Values estimated by a neural network for materials that may not exist.

crystal  symmetry  case  theory  remark  result
monolayer α-In2Se3 (tetrahedral In down) on TiS2  -  -  ML-r2SCAN+rVV10  -  unrelaxed separation energy per unit area 0.24 J/m^2
K2Ba3Cu2Sb2Ge10  C2/m, No. 12  -  ML-r2SCAN+rVV10  -  hole effective mass 0.50 m0
Nb3Mo2  I4/mmm, No. 139  -  ML-r²SCAN  -  K0 214 GPa
InAs/GaPSb (93.75% Sb) heterojunction on a (110) InP substrate  -  -  ML-HSE06+SOC  this method failed a lab check  band offset CBM(GaP0.0625Sb0.9375) − CBM(InAs) 0.80 eV
Sr3ScRhO6  R-3c  Rh and Sc on each other's sites, charge: 0  ML-r²SCAN  -  antisite pair formation energy (nearby sites) 2.05 eV
C15H16O4S  P-1, No. 2  -  ML-r2SCAN+rVV10  -  hole effective mass 10.6 m0
Mo5Mn  P4/mmm, No. 123  (001) slab  ML-r²SCAN  -  work function Φ 3.96 eV
TiSnO4  Cmmm  neutral Ti vacancy, Ti-rich  ML-r²SCAN  -  E_form 15.56 eV
SrLaAgPd  Pbcm, No. 57  -  ML-r²SCAN  -  K0 44.3 GPa
TiMnIn  P-3c1, No. 165  -  ML-r²SCAN  -  formation enthalpy -0.16 eV per atom
Sc4Y3Dy2N2  I4/mmm, No. 139  -  ML-r²SCAN  -  K0 67 GPa
La2Ni3Sn5  Ibam  -  ML-r²SCAN  -  plasma frequency ωp 2.94 eV
AgAl3Sb2Te2  P-4m2, No. 115  (114) slab, from the bulk band edges  ML-HSE  -  ionization energy 5.25 eV
NdInOSe2  C2/m, No. 12  absolute temperature 300 K  ML-r²SCAN  -  isotope-pure lattice thermal conductivity (LTC) 2.71 W/m-K
CrPt8  P-43m, No. 215  -  ML-r²SCAN  -  K0 257 GPa
Zn3Pt on amorphous HfO2  -  -  ML-r²SCAN  a learned potential made the glass; this method failed a lab check  effective work function 3.86 eV